These calculated values have been blurred a little, so none is exact.

For the (N_Se + P_Se) complex in 2H-tungsten(IV) selenide, approximate HSE06 gives the binding energy of the complex (positive if bound) for neutral pair from neutral constituents as about 0.2 eV.
With approximate r²SCAN, the E_seg (relative to bulk GaAs) for F_i at the In₀.₅Ga₀.₅P/GaAs(001) heterointerface (0.78×10¹⁴ per cm²) is -0.28 eV.
The predicted conduction band lineup (second layer measured from the first layer) for the Si/Ge₀.₁₅₆₂₅Si₀.₈₄₃₇₅ interface, coherently strained to (001)-oriented Si, using approximate HSE06 + spin-orbit coupling, is 0.07 eV.
Checked the approximate HSE06 barrier to migration along the (1 0 0) plane for F migration by the vacancy mechanism in HfO2 (P21/c, monoclinic, on O's site, paired with a vacancy of O, charge +3) (remark: The guest and the vacancy have formal charges of one sign, so they may repel, and be kept together only by the definition) and got about 1.3 eV.
Based on approximate r2SCAN+rVV10 with HSE06 band edges, the valence band lineup (film measured from the substrate) for Pnma Sr3GeO(100) on Fd-3m C(110) is estimated at 1.5 eV.
The binding energy of the complex (positive if bound) for Si_Al¹⁺ + Zr_Al⁰ -> (Si_Al–Zr_Al)¹⁺ obtained with approximate r²SCAN for Si on Al's site next to Zr on Al's site in wurtzite AlN (P63mc) is 0.4 eV.
The entry for the (Fe_Ga + Ge_Ga) complex in beta-gallium sesquioxide (C2/m) records the approximate HSE06 binding energy of the complex (positive if bound) for neutral pair from neutral constituents as about 0.9 eV.
Density functional theory with approximate HSE06 puts the segregation energy from bulk Si for interfacial O_i in GaP/Si(001) (1.69×10¹⁴ per cm²) at about -0.12 eV.
The approximate r2SCAN+rVV10 result for the ideal work of separation (unrelaxed) of single-layer ZrNCl supported on Td-MoTe₂ is 0.22 J/m².
If approximate r²SCAN is used for N on O's site next to Sc on Zr's site in monoclinic ZrO2 (P21/c) (remark: N_O–Sc_Zr(0) is lower with its parts further apart), the resulting metastable (1-/0) defect level above the top of the valence band is 0.71 eV.
Approximate r²SCAN puts the E_seg (relative to bulk Si₀.₅Ge₀.₅) for interfacial H_i in Si₀.₅Ge₀.₅/Si(001) (1.69×10¹⁴ per cm²) (remark: the alloy is an ordered stand-in) at -0.13 eV.
The approximate r2SCAN+rVV10 with HSE06 band edges value of the n-SBH for In (101) deposited on CaF₂ (111) is about 3.7 eV.
What does approximate HSE06 give for the binding energy of the complex (positive if bound) for Bi_Si¹⁺ + Se_Si⁰ -> (Bi_Si–Se_Si)¹⁺ of Bi on Si's site next to Se on Si's site in diamond cubic Si (Fd-3m)? 1.28 eV.
According to approximate HSE06, the (0/1+) defect level below the bottom of the conduction band for the (C_N + Liᵢ) complex in GaN (gallium mononitride) equals about 2.97 eV.
Approximate r2SCAN+rVV10 predicts the work of separation (WoS) for Ag(111) on NbB(010) (CrB structure) to be about 3.09 J/m².
